Hf2ON2 (P1), nitrogen-site tin, at the allowed chemical potentials that minimize its formation energy; ML-r2SCAN with HSE06 band edges (remark: further charges may be stable); ΔHf (EF = E_VBM + Eg/2) 4.99 eV
BaZrS3 (Pnma), barium-site lanthanum, at the allowed chemical potentials that minimize its formation energy; ML-r2SCAN+rVV10 with HSE06 band edges (remark: further charges may be stable); ΔHf (EF = E_VBM + Eg/2) -0.95 eV
rankinite (Ca3Si2O7), calcium-site copper; an ML model of the study of a defect (r2SCAN, against HSE06's band edges) (remark: further charges may be stable); ΔEf of the defect at midgap under optimal growth conditions for its formation 0.80 eV
In3GaSb4 (P-43m), interstitial H; an ML model of the study of a defect (r2SCAN+rVV10, against HSE06's band edges) (remark: further charges may be stable); ΔEf of the defect at midgap under optimal growth conditions for its formation 1.73 eV
Be3Ga2N4 (P63/mmc), nitrogen-site silicon; an ML model of the study of a defect (r2SCAN, against HSE06's band edges) (remark: further charges may be stable); ΔEf of the defect at midgap under optimal growth conditions for its formation 6.24 eV
SrSn2Te3 (Pmc21), strontium antisite on the tellurium site, at the allowed chemical potentials that minimize its formation energy; ML-r2SCAN+rVV10 with HSE06 band edges (remark: further charges may be stable); ΔHf (EF = E_VBM + Eg/2) 2.63 eV
CdO (Fm-3m), S on O's site, in the growth that favours it most; ML-r2SCAN with HSE06 band edges (remark: further charges may be stable); ΔHf (EF = E_VBM + Eg/2) 1.35 eV
NaNbO3 (C2/m), sodium vacancy, at the allowed chemical potentials that minimize its formation energy; ML-r2SCAN with HSE06 band edges (remark: further charges may be stable); ΔHf (EF = E_VBM + Eg/2) 0.93 eV
Sr2Ge2Se5 (P21/c), interstitial hydrogen atom, at the allowed chemical potentials that minimize its formation energy; ML-r2SCAN+rVV10 with HSE06 band edges (remark: further charges may be stable); ΔHf (EF = E_VBM + Eg/2) 1.36 eV
RuTe2 (Pnnm), interstitial H; an ML model of the study of a defect (r2SCAN, against HSE06's band edges) (remark: further charges may be stable); ΔEf of the defect at midgap under optimal growth conditions for its formation 1.67 eV
Ag2ZnIn2S5 (Cm), interstitial nitrogen atom; an ML model of the study of a defect (r2SCAN, against HSE06's band edges) (remark: further charges may be stable); ΔEf of the defect at midgap under optimal growth conditions for its formation 3.60 eV
GaSe (P-6m2), selenium-site oxygen, at the allowed chemical potentials that minimize its formation energy; ML-r2SCAN+rVV10 with HSE06 band edges (remark: further charges may be stable); ΔHf (EF = E_VBM + Eg/2) 0.90 eV
ordered Ga0.2In0.8Sb (Imm2), gallium-site magnesium, at the allowed chemical potentials that minimize its formation energy; ML-r2SCAN+rVV10 with HSE06 band edges (remark: further charges may be stable); ΔHf (EF = E_VBM + Eg/2) 0.30 eV
Se2Sb3 (Cc), antimony-site silicon, at the allowed chemical potentials that minimize its formation energy; ML-r2SCAN+rVV10 with HSE06 band edges (remark: further charges may be stable); ΔHf (EF = E_VBM + Eg/2) 1.09 eV
wadeite (K2ZrSi3O9), oxygen-site chlorine, at the allowed chemical potentials that minimize its formation energy; ML-r2SCAN with HSE06 band edges (remark: further charges may be stable); ΔHf (EF = E_VBM + Eg/2) 1.09 eV
Sc2S3 (C2/m), scandium-site gadolinium, at the allowed chemical potentials that minimize its formation energy; ML-r2SCAN with HSE06 band edges (remark: further charges may be stable); ΔHf (EF = E_VBM + Eg/2) 0.15 eV